Estimates, from a fitted model

Columns: ML-estimated fundamental gap [eV]; ML-estimated volume per atom [Å^3]
K2Zn0.9Hg0.1Sn2Se6: 1.9 29.8
Br3CF3Si: 6.2 24.6
Tl4Pb0.7Sn0.3Se3: 0.42 28.9
BaLa2CdO5: 4.0 16.57
Bi0.5Sb1.5Se2.73S0.27: 1.0 26.9
Ag3TeIS4: 1.8 25.3
Zr0.99Ba0.01O2: 5.4 11.57
NaRu(SO4)2: 2.2 12.26
YTlSe2: 1.5 28.5
K8Ce2Cl18O53: 3.9 15.96
Zn0.3Cd0.7Se (F-43m): 1.9 26.3
Br2CaO6: 5.4 15.42
LiEuF3: 3.7 12.11
LiSc(GeO3)2: 5.5 11.79
Sc0.92Fe0.08VO4: 2.8 12.11
Mg0.9Cd0.1Se: 3.7 21.8